crystal & space group & system & theory & 90% thermal conductivity accumulation frequency [cm⁻¹] \\
\hline
tetragonal Sr$_2$FeCrO$_3$S & P4/nmm & temp. 300 K & ML-r2SCAN & 305 \\
hexagonal Rb$_3$Fe$_2$F$_9$ & P6$_3$/mmc & temp. 300 K & ML-r²SCAN+U & 193 \\
Ni3TeO6 & R3 & at 300 K & ML-r²SCAN+U & 148 \\
orthorhombic Sr$_2$CrO$_4$ & Pna2$_1$ & temp. 300 K & ML-r²SCAN+U & 237 \\
Ba7Pt(AlO3)6 & R-3 & at 300 K & ML-r2SCAN & 238 \\
orthorhombic Rb$_2$MnTe$_2$ & Ibam & temp. 300 K & ML-r²SCAN+rVV10 & 66 \\
hexagonal K$_3$Fe$_2$F$_9$ & P6$_3$/mmc & temp. 300 K & ML-r²SCAN+U & 283 \\
trigonal La$_6$MnGe$_2$S$_{14}$ & P3 & temp. 300 K & ML-r2SCAN & 70 \\